Estimates from a network trained on simulations for possibly hypothetical materials (not simulated directly).

ML-r2SCAN meta-GGA gives NaCuSO (Cmme) an ε(0) of 8.2.
ML-r²SCANh gives monoclinic Sc2USr3P6 (C2/m) an ε(0) of 23.9.